CuAu(101) bonded to ilmenite-structured ZnTiO3(10−14) | ML-r2SCAN+rVV10 with HSE06 band edges | Φ_Bn: 1.55 eV
Ni(001) bonded to monazite-structured LaPO4(010) | ML-r2SCAN+rVV10 with HSE06 band edges | Φ_Bn: 3.55 eV
Rh(111) bonded to orthorhombic perovskite-structured CaZrO3(001) | ML-r2SCAN+rVV10 with HSE06 band edges | Φ_Bn: 2.27 eV
Nb(110) bonded to lithiophosphate-structured Li3PO4(110) | ML-r2SCAN+rVV10 with HSE06 band edges | Φ_Bn: 3.61 eV
TiAl(101) on Li-ended LiAlO2(101) (γ-LiAlO2 structure) | ML-r2SCAN+rVV10 with HSE06 band edges | Φ_Bn: 1.84 eV
Mo(110) bonded to ZrO2(210) (polar orthorhombic hafnia type) | ML-r2SCAN+rVV10 with HSE06 band edges | Φ_Bn: 1.58 eV
K(110) bonded to HfO2(101) (tetragonal zirconia type) | ML-r2SCAN+rVV10 with HSE06 band edges | Φ_Bn: 0.82 eV
Pt(111) bonded to fluorite-structured BaF2(111) | ML-r2SCAN+rVV10 with HSE06 band edges | Φ_Bn: 4.64 eV
Os(0001) bonded to spinel-structured ZnAl2O4(001) | ML-r2SCAN+rVV10 with HSE06 band edges | Φ_Bn: 2.87 eV
CuAu(101) bonded to SiO2(001) (α-cristobalite type) | ML-r2SCAN+rVV10 with HSE06 band edges | Φ_Bn: 3.67 eV
Pd(001) on Sn-ended CaSnO3(010) (orthorhombic perovskite structure) | ML-r2SCAN+rVV10 with HSE06 band edges | Φ_Bn: 1.91 eV
Ag(111) bonded to scheelite-structured PbWO4(001) | ML-r2SCAN+rVV10 with HSE06 band edges | Φ_Bn: 1.20 eV
Ti(0001) bonded to La-terminated X1 oxyorthosilicate-structured La2SiO5(010) | ML-r2SCAN+rVV10 with HSE06 band edges | Φ_Bn: 1.55 eV
Tl(0001) bonded to fluorite-structured SrF2(111) | ML-r2SCAN+rVV10 with HSE06 band edges | Φ_Bn: 3.02 eV
Cu(111) on LiNbO3(11−20) (lithium niobate structure) | ML-r2SCAN+rVV10 with HSE06 band edges | Φ_Bn: 0.84 eV
Rh(111) on ZnTiO3(10−14) (ilmenite structure) | ML-r2SCAN+rVV10 with HSE06 band edges | Φ_Bn: 1.75 eV
Cd(0001) bonded to olivine-structured BeAl2O4(101) | ML-r2SCAN+rVV10 with HSE06 band edges | Φ_Bn: 4.30 eV
CoAl(110) bonded to Sn-terminated orthorhombic perovskite-structured CaSnO3(010) | ML-r2SCAN+rVV10 with HSE06 band edges | Φ_Bn: 1.04 eV
Ir(001) bonded to monazite-structured LaPO4(001) | ML-r2SCAN+rVV10 with HSE06 band edges | Φ_Bn: 3.94 eV
Bi(0001) on PbF2(111) (fluorite structure) | ML-r2SCAN+rVV10 with HSE06 band edges | Φ_Bn: 2.25 eV
Ru(0001) bonded to rock salt-structured NaF(110) | ML-r2SCAN+rVV10 with HSE06 band edges | Φ_Bn: 3.56 eV
Pd(001) bonded to TiO2(110) (rutile type) | ML-r2SCAN+rVV10 with HSE06 band edges | Φ_Bn: 0.67 eV
Au(001) bonded to orthorhombic perovskite-structured LaScO3(001) | ML-r2SCAN+rVV10 with HSE06 band edges | Φ_Bn: 3.17 eV
Os(0001) on LiTaO3(11−20) (lithium niobate structure) | ML-r2SCAN+rVV10 with HSE06 band edges | Φ_Bn: 1.81 eV
CuZn(110) bonded to orthorhombic perovskite-structured SrHfO3(001) | ML-r2SCAN+rVV10 with HSE06 band edges | Φ_Bn: 2.17 eV
Ru(0001) bonded to olivine-structured BeAl2O4(101) | ML-r2SCAN+rVV10 with HSE06 band edges | Φ_Bn: 4.71 eV
CuAu(101) bonded to Zr-terminated orthorhombic perovskite-structured SrZrO3(101) | ML-r2SCAN+rVV10 with HSE06 band edges | Φ_Bn: 2.29 eV
Ir(111) bonded to rhombohedral trifluoride-structured AlF3(10−10) | ML-r2SCAN+rVV10 with HSE06 band edges | Φ_Bn: 3.09 eV
Cu3Au(111) bonded to rock salt-structured LiCl(110) | ML-r2SCAN+rVV10 with HSE06 band edges | Φ_Bn: 4.08 eV
RuAl(110) bonded to Sr-terminated orthorhombic perovskite-structured SrSnO3(010) | ML-r2SCAN+rVV10 with HSE06 band edges | Φ_Bn: 0.20 eV
W(110) bonded to zircon-structured YVO4(100) | ML-r2SCAN+rVV10 with HSE06 band edges | Φ_Bn: 0.39 eV
Na(110) bonded to Hf-terminated orthorhombic perovskite-structured SrHfO3(101) | ML-r2SCAN+rVV10 with HSE06 band edges | Φ_Bn: 1.03 eV